Rough figures, taken from calculations and perturbed at random

Hf0.5Zr0.5O2 in hafnia's polar orthorhombic form, with Hf and Zr in alternate (001) planes, complex of a vacancy on the O sublattice and an interstitial H atom at nearest-neighbour separation by approximate HSE06 -> binding energy (positive if they attract) (v_O(0) + H_i(-1) → v_O–H_i(-1)) 0.83 eV
m-ZrO2, Nb on Zr's site next to Sr on Zr's site by approximate HSE06 -> fixed-charge binding energy (q = -2) 0.31 eV
alpha-GaN, complex of Mn in place of one Ga atom and a vacancy on the Ga site by approximate HSE06 -> neutral complex dissociation energy 0.3 eV
alpha-Al2O3 (R-3c), Cl_O-V_Al complex by approximate HSE06 (remark: Cl_O–v_Al can rearrange into a lower defect; v_Al can rearrange into a lower defect) -> binding energy of the -1 complex 3.19 eV
β-Ga2O3, nearest-neighbour pair of one Be atom in place of a host Ga atom and the Al_Ga substitutional defect by approximate HSE06 -> binding energy for E_F pinned at mid-gap 0.09 eV
C (Fd-3m), O_C-O_C pair by approximate HSE06 -> binding energy (positive if they attract) (O_C(+1) + O_C(+1) → O_C–O_C(+2)) 4.67 eV
wurtzite AlN (P63mc), C on N's site next to Ca on Al's site by approximate HSE06 -> binding energy (positive if they attract) (C_N(-1) + Ca_Al(-1) → C_N–Ca_Al(-2)) -1.26 eV
monoclinic HfO2, Al_Hf-Sn_Hf pair by approximate HSE06 -> binding energy for E_F pinned at mid-gap -0.17 eV
4H-silicon carbide (P63mc, #186), pair made of a vanadium substitutional on silicon and a germanium substitutional on silicon by approximate HSE06 -> complex binding energy for Fermi energy at the valence band edge (energy cost of separating the pair) 0.28 eV